A machine-learned model estimated all of the following values to approximate the stated functional; they are not calculations or measurements. Some random noise has been added.

Modelling the Al_i–Br_O complex in o-HfO2 (Pca21) with ML-estimated HSE06, one finds that the binding energy (positive if they attract) (between neutral defects) is -0.9 eV.
For the binding energy (positive if they attract) (between neutral defects) for As on Ti's site next to C on Ti's site in anatase TiO2 (I41/amd), the ML-estimated HSE06 value is 0.9 eV.
For the P(As)–P(As) center in CuAu-I ordered In0.5Ga0.5As (ordered alloy), we find the ML-estimated HSE06 pair binding energy (neutral pair from neutral constituents, energy cost of separating the pair) to be 0.2 eV.
If ML-estimated HSE06 is used for the Zr–vacancy pair in diamond (carbon), the resulting binding energy Eb (neutral pair from neutral constituents, isolated defects minus complex) is about 8.48 eV.
Entry for cadmium-site phosphorus adjacent to cadmium-site carbon in zinc-blende CdTe: ML-estimated HSE06 binding energy (positive if they attract) (between neutral defects) = 1.1 eV.
The value we adopt for the ML-estimated HSE06 complex binding energy for neutral pair from neutral constituents (energy cost of separating the pair) of substitutional silver on the gallium site complexed with a fluorine interstitial (Ag_Ga–F_i) in cubic GaAs is 0.6 eV.
For a Sn<sub>Ga</sub>-Ta<sub>Ga</sub> pair in beta-Ga<sub>2</sub>O<sub>3</sub> (C2/m), we find the ML-estimated HSE06 E<sub>b</sub> (neutral pair from neutral constituents, energy released on pairing) to be -0.92 eV.
Checked the ML-estimated HSE06 binding energy (positive if they attract) (between neutral defects) for the Sb–Ag complex (Sb$_{\mathrm{O}}$–Ag$_{\mathrm{Al}}$) in rhombohedral lanthanum aluminate (#167) and got 2.56 eV.
